Compound, Theory, Remark, Result
amorphous (SiO₂)₀.₅₅(MgO)₀.₄₅, ML-r²SCAN, a learned potential made the glass, estimated energy gap including band tails 4.3 eV
amorphous Si48La33Al19 oxide, ML-r²SCAN, a learned potential made the glass, estimated energy gap including band tails 4.5 eV
amorphous Mg₀.₄₅Si₀.₄₂Ta₀.₁₃O₀.₈₉₃N₀.₄₈₁, ML-r²SCAN, a learned potential made the glass, estimated energy gap including band tails 3.0 eV
amorphous Al₂₉Ge₃₁As₉Se₆S₂₅, ML-r2SCAN+D3, a learned potential made the glass, estimated band gap excluding tail states 1.8 eV
amorphous Ge₁₄Te₃₂S₅₄, ML-HSE, a learned potential made the glass, estimated band gap excluding tail states 1.9 eV
amorphous Ge₈As₆Sb₆Te₈₀, ML-r2SCAN+D3, a learned potential made the glass, estimated band gap excluding tail states 0.9 eV
amorphous (Ta₂O₅)₀.₂₈₅(Al₂O₃)₀.₂₅₄(SiO₂)₀.₄(TiO₂)₀.₀₆₂, ML-HSE, a learned potential made the glass, estimated energy gap including band tails 4.7 eV
amorphous Ge64Sc36 oxynitride with 20% N, ML-r²SCAN, a learned potential made the glass, estimated energy gap including band tails 3.0 eV